- CaLa2CrO6 in P-1: ML-HSE estimated band gap 2.59 eV
- PbZn4SiTeO10 in Pnma: ML-HSE estimated band gap 4.16 eV
- BaFe3PtO8 in I4/m: ML-HSE estimated band gap 0.42 eV
- Mg2OCl2 in P212121: ML-HSE estimated band gap 6.10 eV
- Sr8Ca18MgO27 in R-3m: ML-G0W0 with spin-orbit coupling estimated band gap 6.13 eV
- NaSrNbVO6 in I4122: ML-HSE estimated band gap 1.84 eV
- TlYSe2 in R-3m: ML-DD-RSH-CAM with spin-orbit coupling estimated band gap 1.76 eV
- Fe3TaO7 in P-1: ML-HSE estimated band gap 3.29 eV